Output of a DFT surrogate for materials that may not exist

At the ML-r²SCAN and r²SCAN+rVV10 level, TeSeO5 (P-1) shows an ε(0) of 19.7. At the ML-r²SCAN+U, with HSE06's ε∞ level, Ni3O8Ta2 (#14) shows an ε(0) of 13.7. At the ML-r²SCAN+U and PBEsol+U level, MgO5Zn4 (#156) shows an ε(0) of 8.6. At the ML-r²SCANh level, Cu2Al2TeSe3 (C2) shows an ε(0) of 8.7. At the ML-r²SCAN and HSE06 level, AgCu2PS4 (#121) shows an ε(0) of 8.9. According to ML-r²SCAN and r²SCAN+rVV10, AgI2In (#12) has an ε(0) of 23.3. According to ML-r²SCAN, HfNiO3 (#15) has an ε(0) of 15.7. According to ML-r²SCAN and HSE06, LaMn2O4 (Pbca) has an ε(0) of 19.8. According to ML-r²SCAN+U and HSE06, CoMg2O4 (#71) has an ε(0) of 10.0. At the ML-r²SCAN level, O6Sr4Tc (#167) shows an ε(0) of 15.3. According to ML-r²SCAN, B2LaO6Sc (#4) has an ε(0) of 14.8. According to ML-r²SCAN, B11Cd3Na9O24 (#146) has an ε(0) of 6.26. According to ML-r²SCAN, Sc5Be3Zn2F25 (C2/c) has an ε(0) of 7.3. According to ML-r²SCAN and r²SCAN+rVV10, AgAsBa (#194) has an ε(0) of 22.4. At the ML-r²SCAN and HSE06 level, F4PdTl2 (#12) shows an ε(0) of 12.3. At the ML-HSEsol level, As4Ga2Sr3 (#62) shows an ε(0) of 16.8. At the ML-r²SCAN level, Ca2CeMg2O6 (#12) shows an ε(0) of 17.1. At the ML-r²SCANh level, Ag2Ba9CdSe16Si (#20) shows an ε(0) of 14.2. At the ML-r²SCAN+U and HSE06 level, monoclinic Ba2CoO7Si2 shows an ε(0) of 8.6. According to ML-r²SCAN, Al3Cs2F12K (#166) has an ε(0) of 6.9. According to ML-PBEsol+U, Gd6O21Pt4Sn2 (#9) has an ε(0) of 17.9. At the ML-r²SCAN level, GeK4MnO11V2 (#167) shows an ε(0) of 10.4. According to ML-HSE06, BaCuF4 (I4/mcm) has an ε(0) of 7.5. According to ML-r²SCAN, H6Mn2Y (#216) has an ε(0) of 19.2.